At the ML-hybrid DFT (HSE06) level, amorphous Ga38N9Se43Te10 (remark: a learned potential made the glass) shows an estimated gap without tail states of 2.23 eV.

According to ML-DFT (r2SCAN), amorphous SiO2–MgO (84 mol% SiO2, 16 mol% MgO) (remark: a learned potential made the glass) has an estimated gap with tail states of 4.64 eV.

According to ML-hybrid DFT (HSE06), amorphous Si6Sb31Te10Se53 (at.%) (remark: a learned potential made the glass) has an estimated gap without tail states of 1.89 eV.

According to ML-DFT (r2SCAN), amorphous SiO2–Al2O3 (91.3 mol% SiO2, 8.7 mol% Al2O3) (remark: a learned potential made the glass) has an estimated gap with tail states of 5.05 eV.

At the ML-hybrid DFT (HSE06) level, amorphous Si66La27Al7 oxide (remark: a learned potential made the glass) shows an estimated gap with tail states of 5.79 eV.

At the ML-r²SCAN+D3 level, amorphous Ga29Ge22Te49 (at.%) (remark: a learned potential made the glass) shows an estimated gap without tail states of 1.24 eV.

At the ML-hybrid DFT (HSE06) level, amorphous Ge27Sb16Se57 (at.%) (remark: a learned potential made the glass) shows an estimated gap without tail states of 1.94 eV.

According to ML-hybrid DFT (HSE06), amorphous SiO2–Sc2O3–Al2O3 (58.2 mol% SiO2, 22 mol% Sc2O3, 19.9 mol% Al2O3) (remark: a learned potential made the glass) has an estimated gap with tail states of 5.55 eV.

According to ML-DFT (r2SCAN), amorphous Ta2O5–Sc2O3–SiO2 (35.2 mol% Ta2O5, 28.7 mol% Sc2O3, 36.1 mol% SiO2) (remark: a learned potential made the glass) has an estimated gap with tail states of 3.89 eV.

According to ML-hybrid DFT (HSE06), amorphous Si0.62Al0.31Ti0.07O1.23N0.41 (remark: a learned potential made the glass) has an estimated gap with tail states of 3.48 eV.

At the ML-r²SCAN+D3 level, amorphous Ge42As4Te54 (at.%) (remark: a learned potential made the glass) shows an estimated gap without tail states of 0.94 eV.

At the ML-hybrid DFT (HSE06) level, amorphous Ge28Sb28Te19Se25 (at.%) (remark: a learned potential made the glass) shows an estimated gap without tail states of 1.37 eV.